# Neural-network predictions for known or invented materials (not first-principles results)

formula	functional	remark	electron Schottky barrier [eV]
Im-3m Li(110)/P42/nmc ZrO2(100)	ML-r2SCAN+rVV10 with HSE06 band edges	this method failed a lab check	0.8
I4/m Nb5Te4(100)/F-43m GaP(110)	ML-r2SCAN+rVV10 with HSE06 band edges	this method failed a lab check	1.1
P-3m1 Sc2C(0001) on P2/c InTaO4(110)	ML-r2SCAN+rVV10 with HSE06 band edges	this method failed a lab check	0.8
P6422 TaSi2(0001) on Fmmm Cs2P3(001)	ML-r2SCAN+rVV10 with HSE06 band edges	this method failed a lab check	1.4
Fm-3m CoSi2(111)/R-3m KLaO2(10-14), lattice match 3	ML-r2SCAN+rVV10 with HSE06 band edges	this method failed a lab check	2.5
I4/m Ti5Te4(110)/Pca21 HfO2(110)	ML-r2SCAN+rVV10 with HSE06 band edges	this method failed a lab check	1.5
Fm-3m ZrN(100)/Pmc21 InGaN2(110) [wurtzite (10-10)]	ML-r2SCAN+rVV10 with HSE06 band edges	this method failed a lab check	-0.2
Fm-3m Co2MnSn(111)/P3121 B2O3(01-11)	ML-r2SCAN+rVV10 with HSE06 band edges	this method failed a lab check	3.0